Estimated by a model fitted to DFT

Pm-3m YPd3(111) on Fd-3m MgCu2(110) | estimated r²SCAN+rVV10 | work of interfacial separation: 2.83 J/m²
rhombohedral InSe(0001) covered by BiSe2(10-1) | estimated r²SCAN+rVV10 | work of interfacial separation: 0.24 J/m²
ZnGeP2(100) covered by Ta3N5(110) | estimated r²SCAN+rVV10 | work of interfacial separation: 1.11 J/m²
R3m NiS(11-20) on C2 Ni5Ge3(110) | estimated r²SCAN+rVV10 | work of interfacial separation: 2.08 J/m²
Pm-3m MgAg(100) on Pnnm CaBr2(110) | estimated r²SCAN+rVV10 (remark: this method failed a lab check: work of separation) | work of interfacial separation: 0.28 J/m²
AlSb(100) covered by Cu3Au(111) | estimated r²SCAN+rVV10 (remark: this method failed a lab check: work of separation) | work of interfacial separation: 1.61 J/m²
Mo3Ge(100) covered by Nb4O5(100) | estimated r²SCAN+rVV10 | work of interfacial separation: 4.32 J/m²
Pnnm Bi2O2S(110) on R-3m RbLaS2(0001) | estimated r²SCAN+rVV10 | work of interfacial separation: 0.27 J/m²
ZrH2(101) covered by CaAg(111) | estimated r²SCAN+rVV10 | work of interfacial separation: 1.32 J/m²
CaH2(001) covered by Ta(110) | estimated r²SCAN+rVV10 (remark: this method failed a lab check: work of separation) | work of interfacial separation: 1.63 J/m²
PrBr3(10-10) covered by hexagonal Si3N4(10-10) | estimated r²SCAN+rVV10 | work of interfacial separation: 0.49 J/m²
Ho(10-11) covered by TaAs2(20-1) | estimated r²SCAN+rVV10 | work of interfacial separation: 3.25 J/m²
Ta3Al2C(110) covered by CoGe(100) | estimated r²SCAN+rVV10 | work of interfacial separation: 4.08 J/m²
ZrB2(0001) covered by CaTi2O4(021) | estimated r²SCAN+rVV10 | work of interfacial separation: 3.91 J/m²
CuZn(110) coating on VSi2(11−21) | estimated r²SCAN+rVV10 (remark: this method has passed no lab check, and failed one on pairs that react) | work of separation (WoS): 2.3 J/m²
Au(100) covered by Ti2AlN(0001) | estimated r²SCAN+rVV10 | work of interfacial separation: 4.51 J/m²
NaCl(110) covered by Ti8Se3(001) | estimated r²SCAN+rVV10 (remark: this method failed a lab check: work of separation) | work of interfacial separation: 0.71 J/m²
ZnSe2(100) covered by Ti3B4(001) | estimated r²SCAN+rVV10 (remark: this method failed a lab check: work of separation) | work of interfacial separation: 3.08 J/m²
Pm-3m TiRu(111) on F-43m InP(111)A | estimated r²SCAN+rVV10 (remark: this method failed a lab check: work of separation) | work of interfacial separation: 3.43 J/m²
AlSb(110) covered by ZrB12(111) | estimated r²SCAN+rVV10 (remark: this method failed a lab check: work of separation) | work of interfacial separation: 1.77 J/m²
AgAlS2(103) covered by Rb2Te(111) | estimated r²SCAN+rVV10 | work of interfacial separation: 0.52 J/m²
Ba(110) on YTaO4(−111) (M′-fergusonite structure) | estimated r²SCAN+rVV10 (remark: this method failed a lab check: a work of adhesion's change between two substrates) | work of separation (WoS): 0.92 J/m²
P6/mmm LaCu2(10-10) on P63/mmc V2AlC(10-10) | estimated r²SCAN+rVV10 | work of interfacial separation: 2.23 J/m²
P4/mmm NbRu(101) on Fm-3m ZrO2(111) | estimated r²SCAN+rVV10 (remark: this method failed a lab check: work of separation) | work of interfacial separation: 2.16 J/m²